Machine-learning estimates, not calculations

O on Si's site next to interstitial K in diamond cubic Si (Fd-3m) was studied in estimated HSE06 hybrid DFT, where its binding energy (positive if they attract) (O_Si(-1) + K_i(+1) → O_Si–K_i(0)) equals 1.47 eV.